Estimates for ideal, clean interfaces

With surrogate r2SCAN+rVV10, we obtain for FeSe2 (101) on a Cu2ZnSiTe4 (001) substrate a work of separation of 0.79 J/m².
Calculations on I-42m V3S(101) on P63/mmc Ru(0001) with surrogate r2SCAN+rVV10 yield a work of separation of 4.44 J/m².
With surrogate r2SCAN+rVV10, we obtain for HoS (100) on a cubic ZnS (100) substrate (remark: this method failed a lab check: work of separation) a work of separation of 1.31 J/m².
Calculations on Ni3Sn4 (20-1) on a ZrGeTe4 (010) substrate with surrogate r2SCAN+rVV10 (remark: this method failed a lab check: work of separation) yield a work of separation of 0.64 J/m².
Calculations on a Cu (001)/Sr-terminated SrHfO3 (010) stack with surrogate r2SCAN+rVV10 (remark: this method failed a lab check: a work of adhesion's change between two substrates) yield a work of separation of 1.08 J/m².
Calculations on Yb (100) on a Sc4C3 (100) substrate with surrogate r2SCAN+rVV10 (remark: this method failed a lab check: work of separation) yield a work of separation of 1.85 J/m².
With surrogate r2SCAN+rVV10, we obtain for Pt (110) on a BeTe (111)B substrate (remark: this method failed a lab check: work of separation) a work of separation of 2.47 J/m².
With surrogate r2SCAN+rVV10, we obtain for VIr3 (111) on a cubic La (110) substrate a work of separation of 3.42 J/m².
With surrogate r2SCAN+rVV10, we obtain for Co2Si (001) on a NdHg (100) substrate a work of separation of 3.29 J/m².
Calculations on ErMg (100) on a Ru (0001) substrate with surrogate r2SCAN+rVV10 yield a work of separation of 3.8 J/m².
Calculations on an Al (001)/Al-terminated Ta2AlC (0001) stack with surrogate r2SCAN+rVV10 (remark: this method has passed no lab check, and failed one on pairs that react) yield a work of separation of 2.51 J/m².
Calculations on P6222 NbGe2(10-11) on Pnma SrCaGe(001) with surrogate r2SCAN+rVV10 (remark: this method failed a lab check: work of separation) yield a work of separation of 1.7 J/m².
Calculations on RbSmSe2 (0001) on an AlSb (111)B substrate with surrogate r2SCAN+rVV10 yield a work of separation of 0.4 J/m².
Calculations on P6/mmm YSi2(11-20) on P4/nmm LaOF(101) with surrogate r2SCAN+rVV10 (remark: this method failed a lab check: work of separation) yield a work of separation of 1.31 J/m².
Calculations on BaPd (010) on a LuS (100) substrate with surrogate r2SCAN+rVV10 yield a work of separation of 0.61 J/m².
With surrogate r2SCAN+rVV10, we obtain for LaYO3 (001) on an AlSb (110) substrate a work of separation of 1.83 J/m².
With surrogate r2SCAN+rVV10, we obtain for R-3m Pt3Te4(0001) on P-421m BaS3(100) (remark: this method failed a lab check: work of separation) a work of separation of 0.41 J/m².
With surrogate r2SCAN+rVV10, we obtain for P-3m1 ZrTe2(0001) on I-42d CuInSe2(101) (remark: this method failed a lab check: work of separation) a work of separation of 0.25 J/m².
With surrogate r2SCAN+rVV10, we obtain for Ni (111) on a V5Si3 (110) substrate a work of separation of 4.56 J/m².
With surrogate r2SCAN+rVV10, we obtain for ZrB12 (110) on a NdAlO3 (11-20) substrate (remark: this method failed a lab check: work of separation) a work of separation of 2.35 J/m².
Calculations on P-3m1 Pr2O2Se(01-11) on Pm-3m BaSnO3(100) with surrogate r2SCAN+rVV10 yield a work of separation of 1.75 J/m².
With surrogate r2SCAN+rVV10, we obtain for LaZn (110) on a Pd16S7 (110) substrate a work of separation of 3.43 J/m².
Calculations on P63/mcm Zr5Si3(0001) on F-43m ZnSe(111)A with surrogate r2SCAN+rVV10 (remark: this method failed a lab check: work of separation) yield a work of separation of 2.42 J/m².
Calculations on SrHg (110) on a tetragonal BaTiO3 (100) substrate with surrogate r2SCAN+rVV10 (remark: this method failed a lab check: work of separation) yield a work of separation of 1.89 J/m².
With surrogate r2SCAN+rVV10, we obtain for ZrTe (10-11) on a SrSn2As2 (0001) substrate a work of separation of 1.13 J/m².
Calculations on Pm-3m HoTl(111) on Cmcm ZrSi(010) with surrogate r2SCAN+rVV10 yield a work of separation of 2.14 J/m².
With surrogate r2SCAN+rVV10, we obtain for CuS (0001) on a Cr3C (001) substrate a work of separation of 3.94 J/m².
Calculations on Pb2O3 (100) on a ZnO (11-20) substrate with surrogate r2SCAN+rVV10 yield a work of separation of 0.99 J/m².
With surrogate r2SCAN+rVV10, we obtain for Pm-3m Ti3AlC(100) on Fm-3m SrS(100) (remark: this method failed a lab check: work of separation) a work of separation of 1.29 J/m².
Calculations on Al (110) on a Nb5Se4 (110) substrate with surrogate r2SCAN+rVV10 yield a work of separation of 1.19 J/m².
With surrogate r2SCAN+rVV10, we obtain for CaAg (111) on an AgAlO2 (10-10) substrate (remark: this method failed a lab check: work of separation) a work of separation of 1.69 J/m².
With surrogate r2SCAN+rVV10, we obtain for RhTe (10-10) on a SrSn (010) substrate a work of separation of 0.99 J/m².